Surrogate-model predictions for possibly hypothetical materials (not calculations).

[ML-r2SCAN] Ag₅Ir₆Zr (Cmmm, no. 65): imaginary part of the interband dielectric function at 0.75 eV = 75
[ML-r2SCAN] Ru4AuMg5 (P4/mmm): imaginary part of the interband dielectric function at 0.75 eV = 45.3
[ML-r2SCAN] Pd₄Sn₃AlCaSr (P4̄m2, no. 115): imaginary part of the interband dielectric function at 0.75 eV = 38.7
[ML-r2SCAN] Ga₃NiCo (Pnma, no. 62): imaginary part of the interband dielectric function at 0.75 eV = 40.0
[ML-r2SCAN] RuNi₂ScC (P4/mmm, no. 123): imaginary part of the interband dielectric function at 0.75 eV = 22.9
[ML-r2SCAN] LaNi3Ir2 (P6/mmm): imaginary part of the interband dielectric function at 0.75 eV = 64
[ML-r2SCAN] BaCa2Zn2Sn2 (R-3m): imaginary part of the interband dielectric function at 0.75 eV = 7.4
[ML-r2SCAN] La3Y6Al4Cu2Pd12 (C2/m): imaginary part of the interband dielectric function at 0.75 eV = 54
[ML-r2SCAN] PdAg₁₂Al₁₂Nb (I4mm, no. 107): imaginary part of the interband dielectric function at 0.75 eV = 72
[ML-r2SCAN] Au₁₂Sr (I4/mmm, no. 139): imaginary part of the interband dielectric function at 0.75 eV = 59
[ML-r2SCAN+rVV10] FeCaAs (P6₃/mmc, no. 194): imaginary part of the interband dielectric function at 0.75 eV = 8.5
[ML-r2SCAN] Ca2Ni4SnGe3 (P-4m2): imaginary part of the interband dielectric function at 0.75 eV = 44.9
[ML-r2SCAN] ordered Ti₂CSe₀.₅S₀.₅ (P6̄m2, no. 187): imaginary part of the interband dielectric function at 0.75 eV = 47.8
[ML-r2SCAN] SnAl₂Ag₂ (P4/mbm, no. 127): imaginary part of the interband dielectric function at 0.75 eV = 103
[ML-r2SCAN] TbPd5In2 (I4/mmm): imaginary part of the interband dielectric function at 0.75 eV = 35.6
[ML-r2SCAN] Rh₃Gd (P6₃/mmc, no. 194): imaginary part of the interband dielectric function at 0.75 eV = 61